Estimates, from a fitted model

Columns: ML-estimated band gap [electron volts]; ML-estimated Young's modulus [GPa]
Pt₀.₁₁Hf₀.₈₉S₂ = 1.66, 65
Al₁₁H₉B₀.₉N₀.₁ = 2.30, 73
TbSiO₃F [#190] = 7.21, 160
ClCSN = 3.38, 14
CrAl(BiO3)2 = 2.31, 160
Mn₃TeSe₅.₉₉S₀.₀₁ = 1.22, 57
KNd(WSe4)2 = 1.39, 30
Ge₂S₃ [#163] = 2.40, 36